Rough figures, taken from calculations and perturbed at random

When the Nb_Hf-Sn_Hf pair in monoclinic HfO2 (space group P21/c) is calculated with approximate HSE06, the -2/-3 thermodynamic level below the CBM is 1.08 eV. We ran approximate HSE06 on the 1NN complex of one Mg atom in place of a host Ga atom with Sn at a site normally held by Ga in wurtzite GaN and found that its neutral binding energy is 3.78 eV. We ran approximate HSE06 on substitutional Mg on the Zr site directly beside a single F atom replacing O in monoclinic ZrO2 (space group P21/c) (remark: the host may rearrange around F_O–Mg_Zr(+1)) and found that its +1/-1 level relative to the VBM is 0.89 eV. We ran approximate HSE06 on a single C atom replacing Si directly beside the Mg_Si substitutional defect in 4H-SiC and found that its binding energy of the pair in charge state +1 is 0.26 eV. When Zr substituting for Si as a nearest neighbour of one C atom in place of a host O atom in alpha-quartz SiO2 (space group P3221) is calculated with approximate HSE06 (remark: C_O–Zr_Si(-2) has rearranged away from the named sites), the binding energy of the -2 complex is 1.14 eV. When B on Ga's site next to a vacancy of Ga in ZB GaAs is calculated with approximate HSE06 (remark: B_Ga–v_Ga can rearrange into a lower defect; v_Ga can rearrange into a lower defect), the binding energy for E_F pinned at the valence band's top is -0.36 eV. When a vacancy of Ge next to a vacancy of Ge in diamond-cubic Ge (space group Fd-3m) is calculated with approximate HSE06 (remark: v_Ge–v_Ge(0) may not be converged), the binding energy of the neutral pair is 1.53 eV. We ran approximate HSE06 on La substituting for Zr and Sc at a site normally held by Hf side by side in HfZrO4 (space group Pc) (an ordered alloy) and found that its binding energy (positive if they attract) (between neutral defects) is 1.05 eV. When a complex of zinc substituting for silicon and an extra, interstitial oxygen atom in diamond cubic Si (space group Fd-3m) is calculated with approximate HSE06, the binding energy with pair and constituents neutral is 0.7 eV. We ran approximate HSE06 on the 1NN complex of substitutional Be on the Al site with substitutional Be on the Al site in wurtzite AlN and found that its thermodynamic -1/-2 level above the valence band is 2.13 eV. When a nearest-neighbor pair of a boron vacancy and magnesium at a boron site in hexagonal BN is calculated with approximate HSE06 (remark: Mg_B–v_B(+1) can rearrange into a lower defect; Mg_B–v_B can rearrange into a lower defect; v_B can rearrange into a lower defect), the energy gain upon Mg_B(+1) + v_B(0) → Mg_B–v_B(+1) is 3.32 eV. When the nearest-neighbour pair of Hf occupying one In site and a single Al atom replacing In in bixbyite In2O3 (space group Ia-3) is calculated with approximate HSE06, the energy gain upon Al_In(0) + Hf_In(+1) → Al_In–Hf_In(+1) is -0.15 eV. When the nearest-neighbour pair of the Hf_Y substitutional defect and N at a site normally held by O in C-type Y2O3 is calculated with approximate HSE06, the binding energy (positive if they attract) (Hf_Y(+1) + N_O(-1) → Hf_Y–N_O(0)) is 1.12 eV. We ran approximate HSE06 on C interstitial carrying total charge +4 in Ga2O3 (β-phase) and found that its migration energy (along [0 1 0]) is 1.46 eV. When the S vacancy in 2H-MoS2 (space group P63/mmc) is calculated with approximate HSE06, the transition level above valence band (-1/-2) is 1.59 eV. We ran approximate HSE06 on the nearest-neighbour configuration of substitutional N on the O site and substitutional P on the Si site in hafnon (HfSiO4) and found that its binding energy (positive if they attract) (between neutral defects) is 5.49 eV. We ran approximate HSE06 on a nearest-neighbor pair of Zn at an In site and Be replacing an In atom in zinc-blende InP and found that its binding energy of the complex formed via Be_In(-1) + Zn_In(-1) → Be_In–Zn_In(-2) is -0.16 eV. We ran approximate HSE06 on a C_i interstitial in diamond and found that its E(-1/-2) − E_VBM is 5.03 eV. When a complex of Mg at a Zn site and an O atom at an interstitial site in InGaZnO4 (space group P2/m) (an ordered alloy) is calculated with approximate HSE06, the transition level above valence band (+2/+1) is 0.32 eV.